Approximate values from a learned model for real and hypothetical materials (not first-principles results)

| compound | symmetry | functional | resistivity–mean free path product along the best axis [×10⁻¹⁶ Ω m²] |
|---|---|---|---|
| As₂Bi | #71 | ML-r²SCAN+rVV10 | 19.6 |
| Ag₁₄AuGa | #38 | ML-r²SCAN | 11.3 |
| ordered Mg₀.₂₅Zn₀.₇₅Ag₃ | #176 | ML-r²SCAN+rVV10 | 9.7 |
| Zr₄NiCu₃ | #139 | ML-r²SCAN | 12.1 |
| V₂CrZn₂ | #12 | ML-r²SCAN | 15.1 |
| Sr₂Eu₃Al₆Co₂Ge₁₀ | #156 | ML-r²SCAN | 36.8 |
| Ni₆PtCu₂ | #12 | ML-r²SCAN | 7.9 |
| Sc₂Al₁₂CrB₂Pd₆ | #71 | ML-r²SCAN | 19.8 |
| Mg2Al2Zn2FePd | Pmm2 | ML-r²SCAN | 16.4 |
| Ti₆Zn₆Ga₃Cu₁₄ | #164 | ML-r²SCAN | 18.7 |
| Ti₇Ga | #139 | ML-r²SCAN | 15.1 |
| Ni4IrSn5 | P4/mmm | ML-r²SCAN | 10.6 |
| YNi₂Ga | #51 | ML-r²SCAN | 11.2 |
| Lu₁₀Bi₃Sb₃ | #189 | ML-r²SCAN+rVV10 | 19.8 |
| Ca2Zr4Nb3In3 | P4/mmm | ML-r²SCAN | 15.4 |
| HfZrNb | #12 | ML-r²SCAN | 8.3 |
| Sr3AuZn8 | P6/mmm | ML-r²SCAN | 13.0 |
| Er₃Co₂Ga₄ | #65 | ML-r²SCAN | 20.0 |
| Sc₃Fe₄Bi | #166 | ML-r²SCAN | 15.9 |
| Tb₂Rh₂Ge | #71 | ML-r²SCAN | 9.7 |
| Ti3RhC2 | P63/mmc | ML-r²SCAN | 13.2 |
| BaScNi₂Ga₂ | #164 | ML-r²SCAN | 11.5 |
| GaNi3ZnIr | P2/m | ML-r²SCAN | 9.4 |
| Y₃Zn₄InGa | #12 | ML-r²SCAN | 15.5 |